1. a-Sn₀.₆₅In₀.₃₁Hf₀.₀₄O₁.₈₄₅: ML-r2SCAN+rVV10 (remark: a learned potential made the glass) modulus of elasticity 124 GPa
2. amorphous Si62P19Al15Cu4 oxide: ML-r2SCAN+rVV10 (remark: a learned potential made the glass) modulus of elasticity 65 GPa
3. a-Hf₆₅N₂₁Si₁₄ (1.885 g/cm3): ML-r2SCAN+rVV10 (remark: a learned potential made the glass) modulus of elasticity 141 GPa
4. amorphous C44H33Y15N8 at 2.600 g/cm³: ML-r2SCAN+rVV10 (remark: a learned potential made the glass) modulus of elasticity 244 GPa
5. a-In₁₂Se₆₀Te₂₈: ML-r2SCAN+rVV10 (remark: a learned potential made the glass) modulus of elasticity 19.7 GPa
6. amorphous Ge11Sb28Te42As19: ML-r2SCAN+rVV10 (remark: a learned potential made the glass) modulus of elasticity 23.6 GPa
7. amorphous Sr53N41Si6 at 2.506 g/cm³: ML-r2SCAN+rVV10 (remark: a learned potential made the glass) modulus of elasticity 52.2 GPa
8. a-As₁₆In₄₆Se₁₃Te₂₅: ML-r2SCAN+rVV10 (remark: a learned potential made the glass) modulus of elasticity 35.4 GPa
9. a-N₅Ta₆₂Zr₃₃: ML-DFT-r2SCAN (remark: a learned potential made the glass; the modulus is about 15% above a fully relaxed glass's) modulus of elasticity 109 GPa
10. a-Al₆₇O₉Pb₂₄ (2.314 g/cm3): ML-r2SCAN+rVV10 (remark: a learned potential made the glass) modulus of elasticity 72 GPa
11. amorphous Si62H21W9C8 at 2.010 g/cm³: ML-r2SCAN+rVV10 (remark: a learned potential made the glass) modulus of elasticity 90 GPa
12. a-Hf₀.₉₁B₀.₀₉O₁.₉₅₅: ML-r2SCAN+rVV10 (remark: a learned potential made the glass) modulus of elasticity 146 GPa
13. a-Sn₀.₅₄In₀.₂₁B₀.₁₈Al₀.₀₇O₁.₇₇: ML-r2SCAN+rVV10 (remark: a learned potential made the glass) modulus of elasticity 117 GPa
14. amorphous Zr68Cu16Zn16 oxide: ML-r2SCAN+rVV10 (remark: a learned potential made the glass) modulus of elasticity 126 GPa
15. amorphous Co59Fe21Nb10Mo10: ML-DFT-r2SCAN (remark: a learned potential made the glass; the modulus is about 15% above a fully relaxed glass's) modulus of elasticity 159 GPa
16. a-Ti₀.₄₃Zr₀.₃La₀.₂₇O₁.₈₆₅: ML-r2SCAN+rVV10 (remark: a learned potential made the glass) modulus of elasticity 111 GPa
17. amorphous Ge33Te28Ga21Pb18 oxide: ML-r2SCAN+rVV10 (remark: a learned potential made the glass) modulus of elasticity 48.0 GPa
18. amorphous Zn88Sn12 oxide: ML-r2SCAN+rVV10 (remark: a learned potential made the glass) modulus of elasticity 98 GPa
19. a-Ta₀.₅₆W₀.₄₄O₂.₇₂: ML-r2SCAN+rVV10 (remark: a learned potential made the glass) modulus of elasticity 58 GPa
20. amorphous Al89Nb11 oxide: ML-r2SCAN+rVV10 (remark: a learned potential made the glass) modulus of elasticity 156 GPa
21. a-B₀.₈₉Mg₀.₁₁OxNy (N/(N+O) = 0.95): ML-r2SCAN+rVV10 (remark: a learned potential made the glass) modulus of elasticity 162 GPa
22. a-Hf₀.₄₁La₀.₃₆Al₀.₂₃O₁.₇₀₅: ML-r2SCAN+rVV10 (remark: a learned potential made the glass) modulus of elasticity 111 GPa
23. a-Ge₂₇S₂₉Se₁₁Sn₃₃: ML-r2SCAN+rVV10 (remark: a learned potential made the glass) modulus of elasticity 35.9 GPa
24. amorphous Al86Sr14 oxide: ML-r2SCAN+rVV10 (remark: a learned potential made the glass) modulus of elasticity 124 GPa
25. a-Hf₀.₅₅Zr₀.₂₇Si₀.₁₈O₂: ML-r2SCAN+rVV10 (remark: a learned potential made the glass) modulus of elasticity 129 GPa
26. amorphous Si71Ge15Cu14 oxide: ML-r2SCAN+rVV10 (remark: a learned potential made the glass) modulus of elasticity 61 GPa
27. Cu₂₀Ni₆₂Zr₁₈ metallic glass: ML-DFT-r2SCAN (remark: a learned potential made the glass; the modulus is about 15% above a fully relaxed glass's) modulus of elasticity 113 GPa
28. Fe₆₉P₉W₈Zr₁₄ metallic glass: ML-DFT-r2SCAN (remark: a learned potential made the glass; the modulus is about 15% above a fully relaxed glass's) modulus of elasticity 136 GPa
29. a-In₀.₅₆Ga₀.₂₉Sn₀.₁₅O₁.₅₇₅: ML-r2SCAN+rVV10 (remark: a learned potential made the glass) modulus of elasticity 114 GPa
30. a-Nb₀.₅₄Si₀.₄₆O₂.₂₇: ML-r2SCAN+rVV10 (remark: a learned potential made the glass) modulus of elasticity 59 GPa
31. B₁₅C₁₁Fe₁₀Hf₆₄ metallic glass: ML-DFT-r2SCAN (remark: a learned potential made the glass; the modulus is about 15% above a fully relaxed glass's) modulus of elasticity 125 GPa
32. a-Hf₀.₈₄Al₀.₁₆OxNy (N/(N+O) = 0.46): ML-r2SCAN+rVV10 (remark: a learned potential made the glass) modulus of elasticity 167 GPa